Calculated results with some random noise added

| crystal | symmetry | case | method | remark | result |
|---|---|---|---|---|---|
| α-Ge | - | substitutional C dopant neighboring a substitutional Bi dopant (C_Ge–Bi_Ge) | approximate HSE06 | - | (+/0) charge transition level above the VBM 0.13 eV |
| monoclinic HfO2 | No. 14 | W dopant on a Hf site neighboring a C dopant on an O site (W_Hf–C_O) | approximate HSE06 | C_O–W_Hf(+5) has rearranged away from the named sites; the host may rearrange around C_O–W_Hf(+4); C_O–W_Hf can rearrange into a lower defect | (5+/4+) charge transition level above the VBM 1.69 eV |